Surrogate-model predictions

{"compound": "Mg(10-10) [P63/mmc]/HgIn(01-12) [R-3m]", "method": "estimated r2SCAN+rVV10", "work of separation [J/m²]": 1.3}
{"compound": "YGe3(021) [Cmcm]/PaIr3(110) [Pm-3m]", "method": "estimated r2SCAN+rVV10", "work of separation [J/m²]": 3.9}